Approximate values from a learned model for real and hypothetical materials.

According to ML-r2SCAN+rVV10, C<sub>3</sub>H<sub>5</sub>NS<sub>2</sub> (P-1) has a hole mass of 4.0 m_e.
According to ML-r2SCAN+rVV10 with HSE06 band edges, R-3m Sb(0001) on I4/mmm Sr4P2O(110) (remark: this method failed a lab check) has an n-type Schottky barrier of 1.49 eV.
At the ML-r2SCAN+rVV10 level, osmium (0001) deposited on M′-fergusonite-structured yttrium tantalate (010) (remark: this method failed a lab check) shows an ideal work of separation of 0.91 J/m^2.
At the ML model of the study of adsorption in HSE06+D4 (starting from r2SCAN's structures) level, a (110)-oriented surface of ZnScNbO<sub>4</sub> (P4<sub>1</sub>22) shows a HSE06-D4 adsorption energy of CO of -1.36 eV.
According to an ML model of a dielectric-dependent hybrid + spin-orbit coupling, AgNbO3/PbTi0.5Ge0.5O3 on PrScO3(001) (remark: this method failed a lab check) has a band offset CBM(PbTi<sub>0.5</sub>Ge<sub>0.5</sub>O<sub>3</sub>) − CBM(AgNbO<sub>3</sub>) of 0.94 eV.
At the ML-r2SCAN+rVV10 level, a (010)-oriented surface of Ba<sub>5</sub>Fe<sub>4</sub>S<sub>11</sub> (Pmn2<sub>1</sub>) shows a surface formation energy of 0.56 J/m^2.
According to ML-HSEsol, Mg11SnAs8 (P-3m1) (remark: without LO-TO splitting) has an ω<sub>max</sub>(Γ) of 309 cm^-1.
According to ML-r2SCAN+rVV10, the (101) surface of GdRh2Si2 (I4/mmm) has a surface formation energy of 2.24 J/m^2.
According to ML-r2SCAN+U, the (210) surface of LuTiO3 (Pna21) has a VBM depth below vacuum of 3.37 eV.
At the ML-DFT-r2SCAN level, glassy silicon yttrium oxide (Y/(Si+Y) = 0.14) (remark: a learned potential made the glass) shows a predicted band gap (tail states included) of 4.92 eV.
According to ML-DFT-r2SCAN, Na on In2AsP(001) has a specific interfacial energy of -0.83 J/m^2.
At the ML-DFT-r2SCAN level, La<sub>3</sub>Ag<sub>5</sub> (Fdd2) shows an intrinsic resistivity at 300 K of 107 μΩ-cm.
According to ML-DFT-r2SCAN, the crystalline Sb<sub>3</sub>Pt/amorphous hafnium oxide interface, interfacial oxygen 2 nm⁻² (remark: a learned potential made the glass) has an ideal work of separation with unrelaxed surfaces of 1.31 J/m^2.
According to ML-r2SCAN+rVV10, La2C2Ge (I41/amd) has a bulk modulus K of 85 GPa.
At the ML-DFT-HSE06 level, GaCo<sub>4</sub>AsS<sub>9</sub> (C2) shows a formation energy per atom of -0.52 eV/atom.
At the ML-DFT-r2SCAN level, Mn<sub>4</sub>GaNi<sub>16</sub>Ge<sub>3</sub> (P4/mmm) shows a predicted energy band gap of 0.00 eV.